These calculated values have been blurred a little, so none is exact.

Checked the approximate HSE06 binding energy E_b for neutral pair from neutral constituents (energy released on pairing) for a Se-site vacancy complexed with an Al-for-Zn substitution in zincblende ZnSe (remark: the host may rearrange around Al_Zn–v_Se(0)) and got about 0.1 eV.
For a Mg-for-Zn substitution complexed with a F-for-O substitution in ZnGaInO4 (P2/m, #10, ordered arrangement of the alloy atoms), the binding energy E_b for neutral pair from neutral constituents (energy released on pairing) at the approximate HSE06 level of theory is about 0.79 eV.
When H in an interstitial position complexed with a N-for-O substitution in sapphire (Al2O3) is treated with approximate HSE06, the binding energy E_b for neutral pair from neutral constituents (energy released on pairing) is about 5.3 eV.
We consider F on O's site next to Fe on Ga's site in β-Ga2O3 (C2/m), for which the approximate HSE06 binding energy E_b for neutral pair from neutral constituents (energy released on pairing) is about 1.08 eV.
Method: approximate HSE06; property: binding energy E_b for neutral pair from neutral constituents (energy released on pairing); structure: a Cu-for-Ga substitution complexed with an As-on-Ga antisite in zincblende GaAs; value: about 1.73 eV.
Applied to a substitutional S atom complexed with a substitutional Au atom in diamond cubic Si (Fd-3m, #227), approximate HSE06 gives the binding energy E_b for neutral pair from neutral constituents (energy released on pairing) as about 2.08 eV.
We report the approximate HSE06 binding energy E_b for neutral pair from neutral constituents (energy released on pairing) for a Si-on-N antisite complexed with a Mg-for-Si substitution in beta-Si3N4 as 6.27 eV.
The entry for a W-for-Mo substitution complexed with an O-for-S substitution in molybdenite (MoS2) (P6_3/mmc, #194) records the approximate HSE06 binding energy E_b for neutral pair from neutral constituents (energy released on pairing) as about 0.34 eV.
The approximate HSE06 functional places the binding energy E_b for neutral pair from neutral constituents (energy released on pairing) for a Si-site vacancy complexed with an Al-for-Si substitution in 4H-SiC (P6_3mc, #186) (remark: Al_Si–v_Si(0) can rearrange into a lower defect; Al_Si–v_Si can rearrange into a lower defect; v_Si can rearrange into a lower defect) at 0.37 eV.
Based on approximate HSE06, the binding energy E_b for neutral pair from neutral constituents (energy released on pairing) for a Ti-for-Hf substitution complexed with a Ga-for-Hf substitution in ordered Hf0.5Zr0.5O2 (Pc, #7, ordered arrangement of the alloy atoms) is estimated at -0.26 eV.
